* InScTe3 (space group #36), N_Te center: ML-r²SCAN+rVV10 with HSE06 band edges (remark: further charges may be stable) E(0/−1) - E_VBM 0.0 eV
* TiNiSn(100) on SrSi6N8(010): ML-r²SCAN+rVV10 with HSE06 band edges valence band discontinuity ΔE_v (positive if higher in TiNiSn) 1.6 eV
* amorphous Si2Nb2O9 on GaN: ML-r²SCAN with hybrid band edges (remark: a learned potential made the glass; this method failed a lab check) conduction band discontinuity ΔE_c (positive if higher in Si2Nb2O9) 1.3 eV
* B14O43Sr8Ti7 (space group #60), evaluated at temperature T = 300 K: ML-r2SCAN meta-GGA monoisotopic lattice thermal conductivity 2.7 W/m-K